Task: estimate the ML-r²SCAN+rVV10 result for intermetallic Ba2AgSc3 in Cm.
Answer: bulk modulus 26.0 GPa

Task: estimate the ML-r²SCAN result for Fe3BN2 in Cmcm.
Answer: bulk modulus 189 GPa

Q: What does ML-r²SCAN+rVV10 give for Mn4GeSe2 in Cmcm?
A: The bulk modulus is 40.3 GPa.

Q: What does ML-r²SCAN+U give for Er7MgNi7O24 in P-31m?
A: The bulk modulus is 193 GPa.

Q: What does ML-r²SCAN give for radium iron niobium oxide (Ra2FeNb4O9) in P4/mmm?
A: The bulk modulus is 180 GPa.

Q: What does ML-r²SCAN give for ZrScRu in Pnma?
A: The bulk modulus is 119 GPa.

Task: estimate the ML-r²SCAN result for CaMg3Nb5 in P3m1.
Answer: bulk modulus 68 GPa

Q: What does ML-r²SCAN give for Ca3Mg9P8 in Cm?
A: The bulk modulus is 59 GPa.

Task: estimate the ML-r²SCAN result for CaNd2Ga2 in I4/mmm.
Answer: bulk modulus 45.9 GPa

Task: estimate the ML-r²SCAN+rVV10 result for La2Dy2Hg3 in I4/mmm.
Answer: bulk modulus 58 GPa

Q: What does ML-GGA-PBEsol give for Mn3AgB4Bi2 in P-6m2?
A: The bulk modulus is 106 GPa.

Q: What does ML-r²SCAN give for KBaNbMoO6 in I4122?
A: The bulk modulus is 184 GPa.